In place of calculations or measurements, all entries below give a machine-learned model's estimate of what the named method would yield. Some random noise has been added.

If you need the E_bind (> 0 is attractive) for neutral pair from neutral constituents for H on O's site next to Y on Mg's site in MgO (Fm-3m), estimated DFT-HSE06 gives 2.8 eV.
Result for interstitial palladium neighboring interstitial copper (Pd(i)–Cu(i)) in C (Fd-3m, No. 227), estimated DFT-HSE06 level, binding energy (positive if they attract) (between neutral defects): about 2.86 eV.
According to estimated DFT-HSE06, the binding energy Eb (energy released on pairing) for neutral defects for the Sb–Fe complex (SbO–FeAl) in theta-Al2O3 equals 0.7 eV.
The estimated DFT-HSE06 pairing energy (positive means attraction) for neutral defects for Na on Si's site next to interstitial W in HfSiO4 (I41/amd) is 10.44 eV.
Estimated DFT-HSE06 puts the E_bind for neutral pair from neutral constituents (energy cost of separating the pair) for the V_Te–Hf_Cd complex in cubic cadmium telluride at 0.4 eV.
